Task: estimate the ML-r2SCAN+rVV10 result for Rb5AuBr4 (space group I4/mmm) (remark: without LO-TO splitting).
Answer: top zone-centre optical mode 134 cm-1

Task: estimate the ML-r2SCAN result for a MoRh$_{3}$ contact on ZnSe(110).
Answer: interfacial energy 1.38 J/m^2

Q: What does ML-r2SCAN give for a (001) slab of NaZn$_{2}$InSe$_{4}$ (space group I-42m) (from the bulk band edges)?
A: The ionization potential is 5.57 eV.

Task: estimate the ML-HSE06 + spin-orbit coupling result for the Ga$_{0.875}$Al$_{0.125}$Sb/In$_{0.625}$Al$_{0.1875}$Ga$_{0.1875}$As$_{0.125}$Sb$_{0.875}$ heterojunction, strained to InP (001) (remark: this method failed a lab check).
Answer: barrier height for holes going from Al$_{0.125}$Ga$_{0.875}$Sb to In$_{0.625}$Al$_{0.1875}$Ga$_{0.1875}$As$_{0.125}$Sb$_{0.875}$ -0.07 eV

Q: What does ML-r2SCAN+rVV10 give for C16H10BrFO (space group P-1)?
A: The effective mass of holes is 7.5 m₀.

Q: What does ML-r2SCAN+rVV10, quasi-harmonic to first order give for ZnAl$_{2}$SnAs$_{4}$ (space group I-4)?
A: The average linear CTE at 300 K (r2SCAN) is 5.4 ppm/K.

Task: estimate the ML-r2SCAN+rVV10 result for amorphous 60.9TiO$_{2}$–30.4TeO$_{2}$–8.7Al$_{2}$O$_{3}$ (mol%) (remark: a learned potential made the glass).
Answer: mass density 4.31 g/cm3

Q: What does ML-r2SCAN give for Ba$_{4}$Ge$_{3}$PdO$_{12}$ (space group P-1)?
A: The effective mass of electrons is 10.3 m₀.

Task: estimate the ML-r2SCAN+rVV10 with HSE06 band edges result for the Pb(111)/MoTe$_{2}$ monolayer contact (remark: this method failed a lab check).
Answer: Schottky barrier height for electrons 0.44 eV

Q: What does ML-HSE06 give for F on O's site in InNbO4 (space group P2/c) (remark: further charges may be stable)?
A: The (+/0) charge transition level above the VBM is 4.03 eV.

Q: What does ML-r2SCAN with HSE06 band edges give for ErSb on β-Ga2O3(100) (remark: this method failed a lab check; 4f levels left out)?
A: The Schottky barrier height for electrons is 0.20 eV.

Q: What does ML-r2SCAN give for a (010) slab of La$_{10}$InSi$_{17}$ (space group C222$_{1}$)?
A: The meta-GGA (r2SCAN) adsorption energy for *C is 2.61 eV.

Task: estimate the ML-r2SCAN result for Ni in the Ti matrix (T = 800 K).
Answer: Gibbs free energy of grain boundary segregation -0.63 eV

Q: What does ML-r2SCAN give for MgPdW2O8 (space group P42/mmc) (remark: without LO-TO splitting)?
A: The top zone-centre optical mode is 997 cm-1.

Q: What does ML-r2SCAN give for Ca$_{2}$Hf$_{3}$MgZr$_{4}$N$_{6}$ (space group P-6m2)?
A: The G-modulus is 80 GPa.

Q: What does ML-r2SCAN+rVV10 give for a (310) slab of Ga$_{3}$Se$_{4}$ (space group P2$_{1}$2$_{1}$2$_{1}$)?
A: The γ$_{surf}$ is 0.44 J/m^2.

Task: estimate the ML-r2SCAN with hybrid band edges result for the amorphous Al$_{0.7}$Ho$_{0.3}$O$_{1.5}$/AlGaAs$_{2}$ heterojunction (remark: a learned potential made the glass; this method failed a lab check; 4f levels left out).
Answer: electron tunneling barrier 1.41 eV

Q: What does ML-r2SCAN give for N$_{2}$H$_{9}$InP$_{2}$O$_{8}$ (space group Fdd2)?
A: The estimated electronic band gap is 4.86 eV.

Task: estimate the ML model of a dielectric-dependent hybrid + spin-orbit coupling result for BiScO3/SrZr0.25Ti0.75O3 on KTaO3(001) (remark: this method failed a lab check).
Answer: barrier height for electrons going from BiScO$_{3}$ to SrZr$_{0.25}$Ti$_{0.75}$O$_{3}$ -0.64 eV

Task: estimate the ML-r2SCAN+U+rVV10 result for MoSBr$_{3}$ (space group R3).
Answer: E$_{form}$ -0.61 eV atom⁻¹

Q: What does ML-HSE06 give for AlSnGeSb (space group R3m)?
A: The estimated electronic band gap is 0.58 eV.

Q: What does ML-r2SCAN give for Na3Li9Co4O8 (space group P42/mnm)?
A: The Tr(κ$_{L}$)/3 of the isotopically pure material at 300 K (BTE, r2SCAN functional) is 2.30 W/m·K.

Task: estimate the ML-r2SCAN with HSE06's shift result for amorphous Sn12Se88 (remark: a learned potential made the glass; this method failed a lab check).
Answer: estimated band gap energy by the Tauc method 1.34 eV

Q: What does ML-PBEsol give for Th$_{2}$SiCu (space group R-3m)?
A: The bulk elastic modulus is 91 GPa.